Values estimated by a neural network for possibly hypothetical materials (not calculations)

single-layer WS$_{2}$ contacted by Ru (10$\bar{1}$0) was studied in ML-r2SCAN+rVV10, where its unrelaxed work of separation equals 1.6 J/m². Within ML-r2SCAN meta-GGA, a (152)-oriented surface of CdAl$_{4}$As$_{4}$Se in Imm2 is found to have a surface energy of 0.7 J/m². CsOs$_{2}$As$_{2}$ in I4/mmm was studied in ML-r2SCAN meta-GGA, where its bulk modulus equals 55 GPa. Within ML-r2SCAN+rVV10, Be$_{3}$N$_{6}$Te$_{2}$ in C2/m is found to have a formation energy of -0.2 eV per atom. ScGe on top of Si (001), with segregated Bi was studied in ML-r2SCAN with HSE06 band edges (remark: this method failed a lab check), where its electron barrier equals 0.2 eV. Within ML-r2SCAN with HSE06's shift, a-Te-Ge-Sb (13 at.% Ge and 6 at.% Sb, balance Te) (remark: a learned potential made the glass; this method failed a lab check) is found to have an estimated Tauc gap of 0.6 eV. Substitutional calcium on the aluminum site in Ag$_{2}$InAlSe$_{4}$ in I$\bar{4}$ was studied in ML-r2SCAN+rVV10 with HSE06 band edges (remark: further charges may be stable), where its transition level above valence band (0/-1) equals 0.2 eV. Within ML-HSE06 hybrid DFT, SrPdSi in Ibam is found to have an estimated band gap of 0.0 eV. Within ML-r2SCAN and r2SCAN+rVV10, MgSnOTe in Pnma is found to have a static dielectric constant of 35. A (210)-oriented surface of Ti$_{4}$Os$_{2}$N in Fd$\bar{3}$m was studied in ML-r2SCAN meta-GGA, where its surface energy equals 2.7 J/m². Within ML-r2SCAN+rVV10, a (010)-oriented surface of Ga(SO$_{4}$)F in P$\bar{1}$ is found to have an ionization energy of 9.4 eV. the In$_{0.75}$Ga$_{0.25}$As$_{0.5}$Sb$_{0.5}$/GaSb heterojunction, (110) orientation, at the in-plane lattice constant of Zn$_{0.52}$Cd$_{0.48}$Se was studied in ML-HSE06+SOC (remark: this method failed a lab check), where its electron barrier from the first layer into the second equals 0.5 eV.